Machine-learning estimates for real and hypothetical materials (not simulated directly)

ML-HSE06+SOC predicts that an Al0.9375Ga0.0625As0.75P0.25/In0.0625Al0.1875Ga0.75As0.8125Sb0.1875 heterostructure grown on GaAs(001) has an estimated bandgap of the first layer of 1.95 eV.
ML-HSE06+SOC gives AlAs0.5625P0.4375/Al0.75Ga0.25As on GaAs(001) an estimated bandgap of the first layer of 1.93 eV.
ML-HSE06+SOC predicts that a GaAs/InxAl1−xP (x = 0.8125) heterostructure grown on AlAs0.375Sb0.625(001) has an estimated bandgap of the first layer of 0.437 eV.
ML-HSE06+SOC predicts that an AlxGa1−xAs (x = 0.9375)/In0.25Al0.25Ga0.5As0.5625Sb0.4375 heterostructure grown on GaAs0.9375P0.0625(001) has an estimated bandgap of the first layer of 1.95 eV.